# A fitted model's guesses for real and hypothetical materials (not first-principles results)

When a (110)-oriented surface of GaNi2Y [Fm-3m, No. 225] is calculated with ML-r2SCAN, the r2SCAN-calculated adsorption energy E_ads for CO is -2.23 eV. We ran ML-RPBE on a (001)-oriented surface of Cr7N [I4/mmm, No. 139] and found that its DFT (RPBE) adsorption energy for H* is -0.38 eV.